Predictions of a model fitted to DFT for known or invented materials (not calculations).

[ML-HSE06 + spin-orbit coupling] MgS0.125Se0.0625Te0.8125/CdxMg1−xTe (x = 0.3125) heterojunction, strained to CdTe (001) (remark: this method failed a lab check): conduction-band offset (Cd0.3125Mg0.6875Te minus MgS0.125Se0.0625Te0.8125) = -0.2 eV
[ML-HSE06 + spin-orbit coupling] HgxCd1−xSe (x = 0.5625)/CdTe heterojunction, strained to GaSb (001) (remark: this method failed a lab check): conduction-band offset (CdTe minus Hg0.5625Cd0.4375Se) = 1.3 eV
[ML-HSE06 + spin-orbit coupling] GaAs/Zn0.5Cd0.5S on GaAs(001) (remark: this method failed a lab check): conduction-band offset (Zn0.5Cd0.5S minus GaAs) = -0.2 eV
[ML-HSE06 + spin-orbit coupling] GaSb/In0.875Al0.125As0.5625P0.4375 heterojunction, strained to InAs (001) (remark: this method failed a lab check): conduction-band offset (In0.875Al0.125As0.5625P0.4375 minus GaSb) = -0.6 eV